Estimated by a model fitted to DFT

crystal & method & work of separation [J/m^2] \\
\hline
P4/mmm TaRu(101) on Pm-3m CoAl(110) & ML-r2SCAN+rVV10 & 4.7 \\
I-42m Cu2CdSnTe4(001) on I4/mcm Ba3TiS5(001) & ML-r2SCAN+rVV10 & 0.7 \\
hexagonal Tm(10-10) grown on hexagonal Nb2AlC(0001) & ML-r2SCAN+rVV10 & 3.5 \\
cubic SrHg(100) grown on TaN(11-20) (P-6m2) & ML-r2SCAN+rVV10 & 2.1 \\